Machine-learning estimates for real and hypothetical materials.

With ML-DFT (r2SCAN), we obtain for the In-Nb-Bi compound In4Nb2Bi (C2) a plasma energy ħω_p of 2.52 eV.
Calculations on the calcium rhodium gallium phosphide CaRh2GaP (P4/n) with ML-DFT (r2SCAN) yield a plasma energy ħω_p of 3.74 eV.
With ML-DFT (r2SCAN), we obtain for the Sr-La-Zn-Tl compound SrLaZnTl (F-43m) a plasma energy ħω_p of 2.98 eV.
Calculations on the Ca-Rh-Ir-Ga compound Ca2RhIr3Ga4 (P-4m2) with ML-DFT (r2SCAN) yield a plasma energy ħω_p of 3.69 eV.
With ML-DFT (r2SCAN), we obtain for Y2MnNi2Ge5 (Ibam) a plasma energy ħω_p of 2.26 eV.
With ML-DFT (r2SCAN), we obtain for the Nb-Cu-Mg compound NbCu5Mg4 (P4/mmm) a plasma energy ħω_p of 6.25 eV.
Calculations on the Ag-Ga-In compound AgGa4In (P3) with ML-DFT (r2SCAN) yield a plasma energy ħω_p of 6.74 eV.
With ML-DFT (r2SCAN), we obtain for SiTi2Mo (P4/mmm) a plasma energy ħω_p of 4.09 eV.
Calculations on the Ca-Bi compound CaBi (Fm-3m) with ML-r2SCAN+rVV10, from the Fermi surface yield a mean free-carrier plasma frequency ωpl of 5.44 eV.
With ML-DFT (r2SCAN), we obtain for the Mn-Ir-Pd compound MnIrPd (P4/nmm) a plasma energy ħω_p of 3.84 eV.
Calculations on La5YTe6 (P1) with ML-r2SCAN+rVV10 yield a plasma energy ħω_p of 4.06 eV.
Calculations on Al9Ag2Pd (Pnma) with ML-r2SCAN, from the Fermi surface yield a mean free-carrier plasma frequency ωpl of 5.14 eV.